Machine-learning estimates, not calculations

B migration by the interstitial mechanism in Ga2O3 in C2/m (β-phase, charge +1) was studied in estimated r2SCAN, where its migration enthalpy equals 1.27 eV. Interstitial Hf atoms with charge 0 in Cu2O in Pn-3m (cuprite) was studied in ML-estimated r2SCAN, where its rate-limiting migration barrier equals 0.78 eV. P migration by the vacancy mechanism in TiC in Fm-3m (rock-salt, on C's site, paired with a vacancy of C) was studied in estimated r2SCAN, where its diffusion barrier equals 4.17 eV. Within ML-predicted r2SCAN, Ti interstitial, q = 0 in zinc-blende InP is found to have a migration energy of 1.21 eV. Within ML-estimated HSE06, interstitially diffusing Au in charge state +3 in hexagonal La2O3 is found to have an activation energy for migration of 1.37 eV. Vanadium migration by the interstitial mechanism in ZrO2 in P21/c (monoclinic, charge +5) was studied in estimated HSE06, where its migration barrier equals 1.99 eV. Within ML-r2SCAN, Co migration by the interstitial mechanism in GeO2 in P42/mnm (rutile, charge +3) is found to have a long-range migration barrier of 1.48 eV. Within ML-r2SCAN, O migration by the vacancy mechanism in SiC in F-43m (3C, on Si's site, paired with a vacancy of Si, charge -1) is found to have an energy barrier for diffusion (excluding formation) of 6.01 eV. Vacancy-assisted Re on Sn sites (with V_Sn), q = -1 in rutile SnO2 was studied in ML-predicted r2SCAN, where its hopping barrier for long-range diffusion equals 3.84 eV. Within estimated HSE06, Fe_i^0 in InGaAs2 (ordered zinc-blende) is found to have a migration energy of 0.37 eV. Within ML-estimated HSE06, the In interstitial [+3] in Y3Al5O12 in Ia-3d (garnet) is found to have a migration barrier of 1.09 eV. Beryllium migration by the vacancy mechanism in TiO2 in P42/mnm (rutile, on Ti's site, paired with a vacancy of Ti, charge -6) was studied in estimated r2SCAN, where its migration energy equals 1.45 eV. Ti_B + V_B complex carrying total charge 0 in BAs (zinc-blende) was studied in ML-predicted HSE06, where its migration energy equals 4.09 eV. Within estimated r2SCAN, Si migration by the interstitial mechanism in Ge in Fd-3m (diamond-cubic, charge +2) is found to have an activation energy for migration of 1.18 eV. Within ML-estimated r2SCAN, Sc_int in charge state +1 in bulk 2H-WS2 is found to have a kinetic barrier to long-range diffusion of 1.47 eV. N atom at an interstitial site [+1] in rhombohedral LaAlO3 was studied in estimated r2SCAN, where its migration energy equals 1.66 eV. Within estimated HSE06, I_P + V_P complex, q = +1 in GaP in F-43m (zinc-blende) is found to have a hopping barrier for long-range diffusion of 3.1 eV. Vacancy-assisted Ag on Si sites (with V_Si) in NiSi2 (fluorite-type) was studied in surrogate r2SCAN, where its migration barrier equals 1.78 eV. Within ML-estimated HSE06, Cr_i carrying total charge +2 in C (diamond-cubic) is found to have a diffusion barrier of 1.78 eV. S_i with charge +2 in Y2O3 (bixbyite) was studied in surrogate HSE06, where its hopping barrier for long-range diffusion equals 1.65 eV. Within ML-estimated r2SCAN, the interstitial N atom in charge state -1 in HfSiO4 in I41/amd (zircon-type) is found to have a migration barrier of 1.21 eV. Within surrogate r2SCAN, Br_Mo with a neighbouring V_Mo in bcc Mo is found to have a rate-limiting migration barrier of 1.51 eV. Within ML-r2SCAN, interstitial nickel diffusion in SrTiO3 in I4/mcm (tetragonal, charge +1) is found to have a rate-limiting migration barrier of 1.66 eV. Cl_N bound to a nearest-neighbour N vacancy in the +3 charge state in bulk hexagonal BN was studied in estimated r2SCAN, where its migration enthalpy equals 5.16 eV. The +2 state of interstitially diffusing Te in rhombohedral YOF was studied in estimated HSE06, where its migration barrier equals 1.6 eV. P migration by the interstitial mechanism in MgO in Fm-3m (rock-salt, charge +5) was studied in estimated HSE06, where its long-range migration barrier equals 3.38 eV. Substitutional Cr on the Cu sublattice diffusing with a Cu vacancy in Cu in Fm-3m (fcc) was studied in ML-estimated r2SCAN, where its migration barrier equals 0.75 eV. Ge on interstitial sites in the -2 charge state in silicon was studied in ML-estimated HSE06, where its hopping barrier for long-range diffusion equals 0.78 eV. Diffusion of interstitial vanadium in tetragonal tin monoxide (charge state +5) was studied in ML-estimated r2SCAN, where its migration barrier equals 1.14 eV. Within ML-r2SCAN, yttrium hopping via vacancies in Nb in Im-3m (bcc, on Nb's site, paired with a vacancy of Nb) is found to have a hopping barrier for long-range diffusion of 1.15 eV. W on the Zn site paired with a Zn vacancy with charge -3 in zinc-blende ZnS was studied in ML-r2SCAN, where its rate-limiting migration barrier equals 1.67 eV. Co_int in charge state +2 in ZnSe in F-43m (zinc-blende) was studied in ML-predicted r2SCAN, where its migration enthalpy equals 0.42 eV.